Crystal	Theory	Remark	Result
Si0.46Y0.42Al0.12Ox glass	ML-r²SCAN	a learned potential made the glass	predicted gap with tail states 4.6 eV
amorphous Si45Ta44Sr11 oxide	ML-r²SCAN	a learned potential made the glass	predicted gap with tail states 3.9 eV
amorphous Sn54Sb46 oxynitride with 36% N	ML-r²SCAN	a learned potential made the glass	predicted gap with tail states 1.9 eV
amorphous As63Zn32Sr5 oxide	ML-r²SCAN	a learned potential made the glass	predicted gap with tail states 3.1 eV
amorphous As59Ge8Se33	ML-r2SCAN+D3	a learned potential made the glass	predicted gap without tail states 1.5 eV
Te0.51Ge0.29Se0.2 glass	ML-r2SCAN+D3	a learned potential made the glass	predicted gap without tail states 1.1 eV
S0.52Ge0.28Se0.2 glass	ML-r2SCAN+D3	a learned potential made the glass	predicted gap without tail states 2.2 eV
Ge0.34Se0.31Te0.26Ga0.09 glass	ML-r2SCAN+D3	a learned potential made the glass	predicted gap without tail states 1.3 eV
amorphous Si54Mg38Sc8 oxide	ML-r²SCAN	a learned potential made the glass	predicted gap with tail states 4.4 eV
silicon-arsenic glass (70 at.% Si and 30 at.% As)	ML-r2SCAN+D3	a learned potential made the glass	predicted gap without tail states 1.7 eV
Sr0.54La0.32Si0.14Ox glass	ML-r²SCAN	a learned potential made the glass	predicted gap with tail states 3.5 eV
Si0.8Al0.2Ox glass	ML-HSE06	a learned potential made the glass	predicted gap with tail states 6.1 eV
amorphous Mg64Si36 oxynitride with 32% N	ML-HSE06	a learned potential made the glass	predicted gap with tail states 3.8 eV
silicon niobium oxynitride glass (Si0.92Nb0.08O1.02N0.68)	ML-HSE06	a learned potential made the glass	predicted gap with tail states 3.2 eV
La0.4Ta0.35Si0.25Ox glass	ML-HSE06	a learned potential made the glass	predicted gap with tail states 5.2 eV
amorphous Sr58Si42 oxynitride with 34% N	ML-HSE06	a learned potential made the glass	predicted gap with tail states 3.3 eV
Te0.7Ga0.2Ge0.05Si0.05 glass	ML-HSE06	a learned potential made the glass	predicted gap without tail states 1.4 eV
amorphous Si61Y22Sc11Hf6 oxide	ML-r²SCAN	a learned potential made the glass	predicted gap with tail states 4.6 eV
silicon titanium oxynitride glass (Si0.64Ti0.36O1.687N0.209)	ML-HSE06	a learned potential made the glass	predicted gap with tail states 3.6 eV
Si0.53Sr0.32Ti0.1Sc0.05Ox glass	ML-r²SCAN	a learned potential made the glass	predicted gap with tail states 3.5 eV
non-crystalline Ga0.65As0.35	ML-r2SCAN+D3	a learned potential made the glass	predicted gap without tail states 1.6 eV
S0.82Sb0.11Ge0.07 glass	ML-r2SCAN+D3	a learned potential made the glass	predicted gap without tail states 1.9 eV
aluminum silicon oxynitride glass (Al0.61Si0.39O0.848N0.565)	ML-HSE06	a learned potential made the glass	predicted gap with tail states 4.2 eV
silicon aluminum oxynitride glass (Si0.58Al0.42O0.914N0.584)	ML-r²SCAN	a learned potential made the glass	predicted gap with tail states 3.5 eV